Task: estimate the ML-r2SCAN+rVV10 result for Ca₄Al₂(SO₃)(OH)₁₂·5H₂O [P1, No. 1].
Answer: G-modulus 23.0 GPa

Task: estimate the ML-r²SCAN result for Yb₄ZrC₄(31-2) [C2/m, No. 12].
Answer: vacuum work function 2.93 eV

Task: estimate the ML-r2SCAN with HSE06 band edges result for the YH₂/BAs(001) interface (remark: this method failed a lab check).
Answer: Schottky barrier Φ_n 1.12 eV

Task: estimate the ML-r2SCAN+U result for NiMn(AlO₃)₂(01-12) [R-3, No. 148].
Answer: ionization potential (IP) 6.77 eV